## Ca₂MgP₂ [R32]
ML-r2SCAN+rVV10 and r2SCAN results
largest shear component of the piezoelectric strain tensor: 13 pC/N

## K9LiAg2BiB3As8 [Cmce], at 300 K
ML-r2SCAN meta-GGA results
upper cut-off frequency enclosing 90% of the integrated spectral thermal conductivity κ(ω): 76 cm-1

## Pd₃Al [P6₃/mmc]
ML-r2SCAN meta-GGA results
imaginary part of the interband dielectric function at 0.75 eV: 46

## Tl₂Sr(CO₃)₂ [R3̄m]
ML-r2SCAN+rVV10 results
conduction-band effective mass parallel to the ab plane: 0.7 m_e